# Properties predicted by machine learning for real and hypothetical materials (not first-principles results)

formula; space group; system; functional; result
RuSn2N3; R3m; -; ML-r2SCAN+rVV10; E_f 0.15 eV atom⁻¹
La-doped Pd at 600 K; -; -; ML-r2SCAN; free energy of grain boundary segregation -0.94 eV
Sr2PtScO6; C2/m; -; ML-r2SCAN; E_f -2.51 eV atom⁻¹
monolayer WSSe (S side down) on TiN(100); -; -; ML-r2SCAN+rVV10; unrelaxed interfacial cleavage energy 0.69 J/m2
Zr6CCl12; R-3; (11-20) surface plane, from the bulk band edges; ML-r2SCAN+rVV10; ionization potential 4.32 eV
ZnGa2HfS6; Amm2; (011) surface plane; ML-r2SCAN; ionization potential 6.41 eV
TaWB; Cmcm; (111) surface; ML-BEEF-vdW, on RPBE's structures; BEEF-vdW hydrogen adsorption energy E_ads -0.75 eV
Pb (110)/single-layer MoSSe (Se side down) contact; -; -; ML-r2SCAN+rVV10; unrelaxed interfacial cleavage energy 0.42 J/m2